Estimated by a model fitted to DFT

At the ML-predicted r2SCAN+rVV10 level, Fd-3m Si(100) on F-43m BeTe(110) shows a W_sep of 1.04 J/m2. At the ML-predicted r2SCAN+rVV10 level, K2O(111) with an AgScSe2(10-10) overlayer shows a W_sep of 0.42 J/m2. According to ML-predicted r2SCAN+rVV10, cubic GeTe(100) with a Ge2As2Te5(0001) overlayer has a W_sep of 0.32 J/m2. At the ML-predicted r2SCAN+rVV10 level, Bi2Al4O9(001) with a PaIr3(100) overlayer (remark: this method failed a lab check: work of separation) shows a W_sep of 1.93 J/m2. According to ML-predicted r2SCAN+rVV10, C2/m Ni3Sn4(001) on Fm-3m NaBr(110) (remark: this method failed a lab check: work of separation) has a W_sep of 0.45 J/m2. According to ML-predicted r2SCAN+rVV10, Fd-3m LuIr2(100) on P-1 HfZrO4(001) [baddeleyite (001)] (remark: this method failed a lab check: work of separation) has a W_sep of 2.46 J/m2. At the ML-predicted r2SCAN+rVV10 level, Pm-3m Ti3AlN(100) on Fm-3m K2Te(111) (remark: this method failed a lab check: work of separation) shows a W_sep of 0.47 J/m2. At the ML-predicted r2SCAN+rVV10 level, Al3Sc(111) on CaO(001) (rock salt structure) (remark: this method failed a lab check: a work of adhesion's change between two substrates) shows a W_sep of 0.75 J/m2. According to ML-predicted r2SCAN+rVV10, the La(111)–α-cristobalite-type SiO2(111) interface (remark: this method failed a lab check: a work of adhesion's change between two substrates) has a W_sep of 1.76 J/m2. At the ML-predicted r2SCAN+rVV10 level, SnF4(001) with a tetragonal GeO2(100) overlayer shows a W_sep of 0.18 J/m2. At the ML-predicted r2SCAN+rVV10 level, Pm-3m AuZn(111) on P6/mmm MgB2(10-11) shows a W_sep of 2.04 J/m2. At the ML-predicted r2SCAN+rVV10 level, Tm2O3(110) with a t-ZrO2(100) overlayer shows a W_sep of 2.97 J/m2. According to ML-predicted r2SCAN+rVV10, Ag(111) on GaN(11−20) (wurtzite structure) (remark: this method failed its lab check) has a W_sep of 1.2 J/m2. According to ML-predicted r2SCAN+rVV10, NaBr(100) with a CuBr(110) overlayer has a W_sep of 0.16 J/m2. According to ML-predicted r2SCAN+rVV10, BaHBr(001) with a Pt(110) overlayer (remark: this method failed a lab check: work of separation) has a W_sep of 0.87 J/m2. According to ML-predicted r2SCAN+rVV10, P-3m1 Ta2C(0001) on Pm-3m SrMnO3(111) (remark: this method failed a lab check: work of separation) has a W_sep of 4.05 J/m2.